Machine-learning estimates, not calculations

ML-estimated r2SCAN gives interstitial Ca atoms in charge state +2 in WS2 [P63/mmc] (bulk 2H) a hopping barrier for long-range diffusion of 1.4 eV.
ML-estimated r2SCAN gives interstitial Au atoms in the -1 charge state in zinc-blende GaP a diffusion barrier of 0.68 eV.